Machine-learning estimates, not calculations

polar orthorhombic HfO2, S_O-W_Hf complex / ML-HSE06 / fixed-charge binding energy for S_O(0) + W_Hf(+1) → S_O–W_Hf(+1): 0.75 eV